Estimates, from a fitted model

For each compound: ML-estimated volume per atom V₀ [Å³]; ML-estimated Debye temperature [K]; ML-estimated total thermal conductivity [W/(m K)]
Na2Y2Ti3O10, 11.78, 582, 2.09
Nd4V2Ge3O9F16, 13.21, 357, 1.32
PbPtO3, 13.77, 270, 6.0
Tm2CoTe2Se2O14, 13.57, 326, 1.71
RbAuCl3, 29.3, 134, 0.79
CdB5H2C, 9.65, 509, 6.3
Li3Zn3Ga4F21, 11.02, 434, 3.67
InPt5, 15.70, 235, 27.3
SrBeSiO4, 11.83, 597, 3.42
Sr2PrAl2RuO8, 13.17, 457, 2.00
LiCaTa2O6(ORb), 13.18, 416, 1.81
tetragonal FePd5I2 (I4/mmm, no. 139), 19.12, 170, 11.1
CrSbP, 17.29, 406, 5.5
BaV6S8, 17.45, 382, 2.04
Cs2NiAs2, 32.1, 143, 0.98
NbBr3O, 26.7, 154, 0.88
NaHgCl3, 25.9, 149, 0.55
Tm2Nb2Rh2O11, 11.63, 444, 2.32
KLiV2O6, 14.36, 331, 2.00
GdZnSe2ClO6, 15.89, 288, 1.60
SeBr3O2, 26.0, 125, 0.91
AlBr, 26.9, 213, 2.38
KMnCO3F, 13.41, 408, 1.93
FeH8SNC3O5, 10.25, 313, 1.64